Estimated by a model fitted to DFT

hcp Co in P6$_{3}$/mmc, No. 194, boron–vacancy pair moving on the cobalt sublattice; ML-estimated r2SCAN; migration barrier: 0.72 eV
bixbyite In2O3 in Ia-3, Mo on In's site next to interstitial Mn; surrogate HSE06; binding energy (positive if they attract) (between neutral defects): 0.53 eV
HfZrO$_{4}$ (hafnium zirconium oxide) in Pc, No. 7, phosphorus incorporated on the hafnium sublattice next to antimony incorporated on the hafnium sublattice, compositionally ordered alloy; surrogate HSE06 (remark: shallow levels aren't counted); transition level above valence band (+2/0): 3.77 eV
wurtzite AlN, manganese incorporated on the aluminum sublattice next to yttrium incorporated on the aluminum sublattice; surrogate HSE06; binding energy (positive if they attract) (Mn_Al(-1) + Y_Al(0) → Mn_Al–Y_Al(-1)): 0.06 eV